# Approximate values from a learned model for known or invented materials (not simulated directly)

formula	space group	method	bulk modulus B [GPa]
Bi3YO	Pm-3m	ML-r2SCAN+rVV10	68
SrCuO2(O2)	P-1	ML-r2SCAN+U	63
CsCaGa3SiS6	Pm	ML-r2SCAN+rVV10	36.1
TaV2PdSe8	R-3m, no. 166	ML-r2SCAN+rVV10	40.8